Machine-learning estimates, not calculations

ML-predicted r2SCAN+rVV10 predicts that C2/m TaAs2(20-1) on Fm-3m CaF2(111) (remark: this method failed a lab check: work of separation) has a work per unit area to separate the interface into two free surfaces of 0.34 J m-2.
ML-predicted r2SCAN+rVV10 gives P-4m2 InGaAs2(100) [zincblende (110)] on Ima2 Sr2In2O5(100) a work per unit area to separate the interface into two free surfaces of 2.05 J m-2.
ML-predicted r2SCAN+rVV10 predicts that P6/mmm NbAu2(11-20) on R32 Ni3S2(10-11) has a work per unit area to separate the interface into two free surfaces of 2.35 J m-2.
ML-predicted r2SCAN+rVV10 predicts that TiN(100) (Fm-3m)/K2HgO2(001) (I4/mmm) (remark: this method failed a lab check: work of separation) has a work per unit area to separate the interface into two free surfaces of 0.4 J m-2.
ML-predicted r2SCAN+rVV10 gives Pt2Ge(10-10) (P-62m)/FeNi3(100) (Pm-3m) a work per unit area to separate the interface into two free surfaces of 4.36 J m-2.
ML-predicted r2SCAN+rVV10 gives YB4(001) (P4/mbm)/Sr4As2O(001) (I4/mmm) (remark: this method failed a lab check: work of separation) a work per unit area to separate the interface into two free surfaces of 3.02 J m-2.
ML-predicted r2SCAN+rVV10 gives TiN(100) (Fm-3m)/AlNbO4(110) (C2/m) (remark: this method failed a lab check: work of separation) a work per unit area to separate the interface into two free surfaces of 1.24 J m-2.
ML-predicted r2SCAN+rVV10 gives Ti3Al(20-21) (P6_3/mmc)/MgMoN2(10-10) (P6_3/mmc) (remark: this method failed a lab check: work of separation) a work per unit area to separate the interface into two free surfaces of 2.66 J m-2.
ML-predicted r2SCAN+rVV10 predicts that Zr2Si(211) (I4/mcm)/Hf2Si(211) (I4/mcm) has a work per unit area to separate the interface into two free surfaces of 3.83 J m-2.
ML-predicted r2SCAN+rVV10 gives V5Si3(100) (I4/mcm)/BaMoO3(100) (Pm-3m) a work per unit area to separate the interface into two free surfaces of 3.66 J m-2.
ML-predicted r2SCAN+rVV10 gives TiN(100) (Fm-3m)/PrMg(111) (Pm-3m) a work per unit area to separate the interface into two free surfaces of 1.56 J m-2.
ML-predicted r2SCAN+rVV10 gives Pm-3m TmTl(100) on R-3c Ga2O3(01-12) (remark: this method failed a lab check: work of separation) a work per unit area to separate the interface into two free surfaces of 3.35 J m-2.